Estimates for ideal, clean interfaces

Q: What does ML-r2SCAN+rVV10 give for SrTl(111) [Pm-3m] on a gallium nitride (0001)A [P6_3mc] substrate (remark: this method failed a lab check: work of separation)?
A: The interface separation energy is 2.46 J/m².

Task: estimate the ML-r2SCAN+rVV10 result for B13C2(01-12) [R-3m] on a holmium(10-10) [P6_3/mmc] substrate.
Answer: interface separation energy 4.18 J/m²